Estimated by a model fitted to DFT

According to ML-r2SCAN+rVV10, iridium oxide (110) on top of thallium(I) oxide (0001) (remark: this method failed a lab check: work of separation) has a work of separation of 1 J/m².
According to ML-r2SCAN+rVV10, potassium hexachlorostannate (110) on top of indium monosulfide (100) has a work of separation of 0.1 J/m².
At the ML-r2SCAN+rVV10 level, C2/m Pt3Si(11-1) on Cmcm Fe3Al2Si4(010) shows a work of separation of 3.8 J/m².
At the ML-r2SCAN+rVV10 level, RbDyS2(10-11) on top of copper selenophosphate (110) shows a work of separation of 0.5 J/m².